Surrogate-model predictions for real and hypothetical materials (not simulated directly):

With ML-r²SCAN+rVV10, we obtain for amorphous P0.84B0.11Ca0.05OxNy (N/(N+O) = 0.43) (remark: a learned potential made the glass) a density of 2.8 g/cm³. With ML-DFT (r2SCAN), we obtain for amorphous Zr68Y32 (remark: a learned potential made the glass) a density of 5.7 g/cm³. With ML-r²SCAN+rVV10, we obtain for amorphous Ni75Ge18Sc7 oxide (remark: a learned potential made the glass) a density of 5.2 g/cm³. With ML-r²SCAN+rVV10, we obtain for amorphous P0.41Al0.38Bi0.21OxNy (N/(N+O) = 0.5) (remark: a learned potential made the glass) a density of 4.5 g/cm³. With ML-r²SCAN+rVV10, we obtain for amorphous Ta0.6W0.3Al0.1O2.55 (remark: a learned potential made the glass) a density of 6.4 g/cm³. Calculations on amorphous Ga31Si23Zr8Se38 with ML-r²SCAN+rVV10 (remark: a learned potential made the glass) yield a density of 4.5 g/cm³. Calculations on amorphous Cu80Mg20 oxide with ML-r²SCAN+rVV10 (remark: a learned potential made the glass) yield a density of 5.1 g/cm³. With ML-r²SCAN+rVV10, we obtain for amorphous Ge25P24Te51 (remark: a learned potential made the glass) a density of 4.9 g/cm³. With ML-r²SCAN+rVV10, we obtain for amorphous Ta98Bi2 oxide (remark: a learned potential made the glass) a density of 7.5 g/cm³. Calculations on amorphous Mo46Se32Ti22 oxide with ML-r²SCAN+rVV10 (remark: a learned potential made the glass) yield a density of 4.4 g/cm³. With ML-r²SCAN+rVV10, we obtain for amorphous Ag27Ge10Te63 (remark: a learned potential made the glass) a density of 6.6 g/cm³. With ML-DFT (r2SCAN), we obtain for amorphous B17Fe72Si11 (remark: a learned potential made the glass) a density of 7.0 g/cm³. Calculations on amorphous Si70La21Al9 oxynitride with 47% N with ML-r²SCAN+rVV10 (remark: a learned potential made the glass) yield a density of 3.8 g/cm³. With ML-r²SCAN+rVV10, we obtain for amorphous Al0.56B0.44O1.5 (remark: a learned potential made the glass) a density of 2.6 g/cm³. With ML-r²SCAN+rVV10, we obtain for amorphous Ti0.45Si0.21In0.18Hf0.16O1.91 (remark: a learned potential made the glass) a density of 5.0 g/cm³. With ML-DFT (r2SCAN), we obtain for amorphous P15Pb18Si12Zr55 (remark: a learned potential made the glass) a density of 7.1 g/cm³.